Properties predicted by machine learning (not calculations).

We ran ML-r²SCAN+rVV10 on the Ti₃C₂Cl₂/single-layer SnO contact and found that its unrelaxed work of separation is 0.2 J/m².